Estimates for ideal, clean interfaces

## Cu2GeTe3 (101) on Y2C (0001)
surrogate r²SCAN+rVV10 results
work of interfacial separation: 2.2 J m⁻²

## PtTe (0001) on Fe (111)
surrogate r²SCAN+rVV10 results
work of interfacial separation: 2.6 J m⁻²

## KErTe2 (10-14) on SiC2N4 (110)
surrogate r²SCAN+rVV10 results
work of interfacial separation: 0.4 J m⁻²

## P21/m TaSe3(10-2) on P42/nmc ZrO2(100)
surrogate r²SCAN+rVV10 results
remark: this method failed a lab check: work of separation
work of interfacial separation: 0.6 J m⁻²

## Ru (10-10) on Bi2GeO5 (110)
surrogate r²SCAN+rVV10 results
remark: this method failed a lab check: work of separation
work of interfacial separation: 1.9 J m⁻²

## Cd (0001)/NbC (110) (rock salt type) interface
surrogate r²SCAN+rVV10 results
remark: this method has passed no lab check, and failed one on pairs that react
work of separation (WoS): 2.1 J m⁻²

## In (101) on VB (001)
surrogate r²SCAN+rVV10 results
work of interfacial separation: 2.5 J m⁻²

## Zr3Si (100) on Y3Ge5 (011)
surrogate r²SCAN+rVV10 results
work of interfacial separation: 3.2 J m⁻²

## TaNi3 (010) on tetragonal GeO2 (100)
surrogate r²SCAN+rVV10 results
remark: this method failed a lab check: work of separation
work of interfacial separation: 2.8 J m⁻²

## Na2HgO2 (001) on PtAs2 (110)
surrogate r²SCAN+rVV10 results
work of interfacial separation: 0.4 J m⁻²

## rhombohedral Al2O3 (0001) on CaGa2As2 (10-14)
surrogate r²SCAN+rVV10 results
work of interfacial separation: 1.4 J m⁻²

## ScNi2 (111) on Au (100)
surrogate r²SCAN+rVV10 results
work of interfacial separation: 3.5 J m⁻²